Estimates for ideal, clean interfaces

Within estimated r2SCAN+rVV10, an orthorhombic ScGe(010)/orthorhombic CaSnO3(001) stack (remark: this method failed a lab check: work of separation) is found to have a work of interfacial separation of 2.56 J/m2.
Within estimated r2SCAN+rVV10, an orthorhombic SrCaGe(001)/orthorhombic Si2N2O(100) stack is found to have a work of interfacial separation of 2.61 J/m2.
a cubic TiN(100)/hexagonal NbN(10-11) stack was studied in estimated r2SCAN+rVV10, where its work of interfacial separation equals 2.63 J/m2.
a cubic Ir(111)/β-Co(100) stack was studied in estimated r2SCAN+rVV10, where its work of interfacial separation equals 4.91 J/m2.
Within estimated r2SCAN+rVV10, a tetragonal SrHBr(001)/tetragonal AgGaSe2(101) stack is found to have a work of interfacial separation of 0.2 J/m2.
a cubic Ta3Al2C(110)/cubic spinel ZnAl2S4(110) stack was studied in estimated r2SCAN+rVV10 (remark: this method failed a lab check: work of separation), where its work of interfacial separation equals 2.21 J/m2.
Within estimated r2SCAN+rVV10, a cubic YPt3(110)/t-HfO2(100) stack (remark: this method failed a lab check: work of separation) is found to have a work of interfacial separation of 1.66 J/m2.
a CaF2-type NiSi2(110)/cubic Rb3AuO(110) stack was studied in estimated r2SCAN+rVV10 (remark: this method failed a lab check: work of separation), where its work of interfacial separation equals 0.56 J/m2.
Pnma PtSi(100) on P63mc PbI2(0001) [4H polytype] was studied in estimated r2SCAN+rVV10 (remark: this method failed a lab check: work of separation), where its work of interfacial separation equals 0.3 J/m2.
Within estimated r2SCAN+rVV10, a rhombohedral KTbS2(10-14)/cubic AgCl(110) stack is found to have a work of interfacial separation of 0.94 J/m2.
a hexagonal Mg(10-10)/L12 TmIn3(100) stack was studied in estimated r2SCAN+rVV10, where its work of interfacial separation equals 1.59 J/m2.
an orthorhombic Ru5Si3(100)/cubic Si(100) stack was studied in estimated r2SCAN+rVV10 (remark: this method failed a lab check: work of separation), where its work of interfacial separation equals 4.18 J/m2.
Pm-3m ZrRh3(100) on Pm-3m RbCaF3(100) was studied in estimated r2SCAN+rVV10 (remark: this method failed a lab check: work of separation), where its work of interfacial separation equals 0.92 J/m2.
Within estimated r2SCAN+rVV10, Im-3m Ta(110) on R-3c Al2O3(11-23) (remark: this method failed a lab check: work of separation) is found to have a work of interfacial separation of 2.12 J/m2.
Within estimated r2SCAN+rVV10, a hexagonal YB2(10-11)/wolframite-type InNbO4(110) stack (remark: this method failed a lab check: work of separation) is found to have a work of interfacial separation of 2.22 J/m2.
an orthorhombic YGe3(010)/orthorhombic CoB(210) stack was studied in estimated r2SCAN+rVV10, where its work of interfacial separation equals 3.35 J/m2.
Within estimated r2SCAN+rVV10, P4/nmm BaZrN2(001) on P-3m1 Li2CeP2(0001) is found to have a work of interfacial separation of 0.93 J/m2.
Im-3m W(110) on I-42d SiO2(101) was studied in estimated r2SCAN+rVV10 (remark: this method failed a lab check: work of separation), where its work of interfacial separation equals 2.53 J/m2.
Within estimated r2SCAN+rVV10, Pm-3m HfRu(111) on P6/mmm ZrB2(10-11) is found to have a work of interfacial separation of 4.06 J/m2.
Pnma SrCaSn(001) on F-43m ZnTe(111)B was studied in estimated r2SCAN+rVV10, where its work of interfacial separation equals 0.96 J/m2.
Within estimated r2SCAN+rVV10, a hexagonal TaSi2(10-11)/tetragonal Ga2Te5(100) stack (remark: this method failed a lab check: work of separation) is found to have a work of interfacial separation of 1.4 J/m2.
an orthorhombic BiNbO4(010)/rhombohedral CaPtF6(01-12) stack was studied in estimated r2SCAN+rVV10, where its work of interfacial separation equals 0.28 J/m2.
Within estimated r2SCAN+rVV10, a face-centered cubic Pb(110)/hexagonal NiAs(10-10) stack is found to have a work of interfacial separation of 1.57 J/m2.
an orthorhombic RbO(001)/B1 LiF(100) stack was studied in estimated r2SCAN+rVV10, where its work of interfacial separation equals 0.16 J/m2.